Machine-learning estimates, not calculations

formula  method  remark  W_sep [J/m2]
film of fcc Co(100) on cubic Rb2PbCl6(100)  surrogate r2SCAN+rVV10  this method failed a lab check: work of separation  0.52
film of fluorite-type DyH2(111) on cubic V3Si(100)  surrogate r2SCAN+rVV10  -  2.54
film of cubic SrHg(110) on tetragonal Ta2B(001)  surrogate r2SCAN+rVV10  -  2.16
film of paraelectric BaAl2O4(0001) on trigonal Er2O2Se(0001)  surrogate r2SCAN+rVV10  -  1.49
film of tetragonal WSi2(110) on tetragonal CoGa3(111)  surrogate r2SCAN+rVV10  -  2.59
film of fcc Cu(100) on trigonal SrMg2N2(10-11)  surrogate r2SCAN+rVV10  this method failed a lab check: work of separation  1.25
Fm-3m TbAs(100) on Pm-3m Ti3AlC(110)  surrogate r2SCAN+rVV10  -  2.54
P6/mmm FeSn(10-10) on Cmc21 BaMgF4(010)  surrogate r2SCAN+rVV10  this method failed a lab check: work of separation  0.26
film of orthorhombic VB(010) on cubic LuRh2(100)  surrogate r2SCAN+rVV10  -  4.8
film of monoclinic Pt3Si(10-1) on L12 Ni3Si(110)  surrogate r2SCAN+rVV10  -  3.86
P-3m1 PtTe2(0001) on I4/mcm W2B(211)  surrogate r2SCAN+rVV10  -  1.85
film of marcasite-type NiSb2(110) on orthorhombic LaScO3(100)  surrogate r2SCAN+rVV10  this method failed a lab check: work of separation  0.94